Output of a DFT surrogate for possibly hypothetical materials (not calculations)

Task: estimate the ML model of an optimally tuned hybrid with spin-orbit coupling result for NdCu2ScO4 in R-3m (remark: 4f levels left out).
Answer: estimated band gap 4.11 eV

Q: What does ML-r2SCAN+rVV10 give for CdAlPBr in R3m?
A: The heat of formation is -0.62 eV/atom.